Estimates, from a fitted model

Columns: ML-estimated bandgap [electronvolts]; ML-estimated room-temperature thermal conductivity [W/(m K)]; ML-estimated static dielectric constant; ML-estimated Debye temperature [K]; ML-estimated high-frequency relative permittivity
Sr2HoNbO6: 3.9 2.40 28.3 445 4.19
CsF10Y3: 10.2 2.25 8.3 355 2.26
BiCu2O6V: 1.9 1.70 13.4 316 4.89
Fe2Se1.3S0.7O7: 2.6 2.46 10.7 377 3.72
Ga0.85Ir0.15Nb4S8: 0.08 2.19 15.1 334 13.5
MnPSe2.94S0.06: 2.4 6.0 9.8 197 7.4
HgCuGdSe3: 1.4 0.67 18.3 178 9.1
In0.1Ga0.9Sb: 0.63 10.0 16.2 260 14.7
As3B2SbSr2Zn: 1.1 2.40 15.1 246 9.3
LaFe0.25Ga0.75O3: 2.6 3.49 25.0 465 4.64
BaK2S3TeZr: 2.3 0.89 12.8 212 4.83
In5Se12Tb3: 1.3 0.84 19.0 211 8.0
K2HfCl6: 5.1 1.06 7.9 179 2.78
INO2Si2: 5.1 5.0 5.7 339 3.21
Cl2MoO10Pb2Sb4: 2.8 0.89 27.6 228 5.2
Al0.12In0.88P: 1.7 12.1 12.0 314 9.0
TeAs0.92P0.08: 0.73 0.91 103 195 38.3
Sn0.04Pb0.96Se: 0.16 1.50 279 169 23.8
Mo0.96Si0.04S0.28Se1.72: 1.6 16.1 13.6 261 13.0
Al7Cl2N3: 2.1 10.4 12.3 529 5.5
Cs2AgBiBr4.96I1.04: 2.2 0.315 12.6 132 4.83
LiNd2NbO6: 4.0 1.97 26.2 408 4.48
Cs2MgSi0.03Sn2.97Se8: 1.9 0.51 9.9 149 5.2
Mn0.9Ti0.1C2S2N2: 3.6 3.32 6.7 237 3.97
H5LuS8Te2: 2.2 1.10 10.9 198 5.6
O0.96S0.04: 3.5 1.83 4.12 205 2.54
K3Se4V: 1.8 0.87 8.6 159 4.53
Al2Mg5O18V4: 3.5 3.29 8.7 620 3.53
Al0.12Ga0.88As (P63mc): 1.6 9.1 12.7 340 10.5
Al2BaS6Si: 4.1 1.08 11.0 310 4.71
Ba5O14Sc6: 5.2 2.47 24.4 435 4.03
MgS3Sr2: 4.1 3.15 10.6 343 4.53